# Properties predicted by machine learning for known or invented materials

ML-r2SCAN predicts that Ho7As2P2Se3 (I4/mmm) (remark: 4f moments left out) has a magnetic moment per atom of 0.000 μB/atom.